Estimates, from a fitted model

Columns: ML-estimated highest optical phonon frequency [cm^-1]; ML-estimated characteristic Debye temperature [K]; ML-estimated formation enthalpy [eV/atom]; ML-estimated average atomic volume [Å³]
La4GdGa3O12 = 700 414 -3.3 14.05
Sr3Ca6LiCdP7 = 340 343 -1.2 25.2
Sb2TeO5 = 760 268 -1.3 15.51
V6Mo6Ni3Se20 = 330 270 -0.74 18.24
Na2Mn3CoO8 [Fd-3m, cubic] = 660 455 -1.9 11.20
Na2La2Hf3Se10 = 240 199 -1.7 26.3
Be3Ga2Si6O18 [P6/mcc] = 1200 732 -3.0 11.70
FeV(BO3)2 = 1300 615 -2.4 9.20
GdAl3Au4O12 = 780 383 -1.8 11.89
NaTa4Sc3O15 = 880 463 -3.3 12.03
LiZnP2F13 = 940 312 -2.8 12.03
Tb0.9Ca0.1MnO3 = 650 475 -3.0 11.50
Zn0.03Ni0.97MoO4 = 920 429 -1.8 11.79
CrPt2Cl = 270 214 -0.51 16.64
Ti0.9Si0.1O2 [Fm-3m] = 900 643 -3.2 11.13
RbAu0.1Ag0.9C2 = 2000 184 0.28 26.4